# ML estimates

Calculations on B12Mo2V3 in P6/mmm with ML-r²SCAN yield a stiffness coefficient c13 of 153 GPa. With ML-r²SCAN, we obtain for AlCd in Pm-3m a stiffness coefficient c44 of 22.1 GPa.